Surrogate-model predictions

Ba(110)/ZrN(001) (rock salt structure) was studied in surrogate r2SCAN+rVV10 (remark: this method has passed no lab check, and failed one on pairs that react), where its work of separation equals 1 J/m².

Within surrogate r2SCAN+rVV10, tetragonal CuGaSe<sub>2</sub>(103) with a hexagonal TaS<sub>2</sub>(0001) overlayer (remark: this method failed a lab check: work of separation) is found to have a work of separation of 0.4 J/m².